Learned estimates of DFT results for materials that may not exist

Formula & Space group & Method & Modulus of rigidity (G) [GPa] \\
\hline
Co6Hf6MgNb11Ta & Amm2 & ML-DFT (r2SCAN) & 56 \\
Rb2Ta3HS6 & P63/mcm & ML-DFT (r2SCAN) & 34.6 \\
As4Ba3Ge & Pnma & ML-r2SCAN+rVV10 & 22.5 \\
LiEuGe2 & Pnma & ML-DFT (r2SCAN) & 36.2 \\
SrO2 & C2/c & ML-r2SCAN+rVV10 & 40.1 \\
Cs3Se4Te5Th2V6 & P-6 & ML-r2SCAN+D4 & 18.3 \\
Ag2CaF8In & P-1 & ML-DFT (r2SCAN) & 18.5 \\
Ca3Pd4Si8 & Pmmm & ML-r2SCAN+rVV10 & 55 \\
BaSc4Sn4 & I4/m & ML-DFT (r2SCAN) & 26.2 \\
As2La6N3P & P4/nmm & ML-r2SCAN+rVV10 & 38.0 \\
GaMnS3Zn & Cm & ML-DFT (r2SCAN) & 24.9 \\
GaScZn & P63/mmc & ML-DFT (r2SCAN) & 67 \\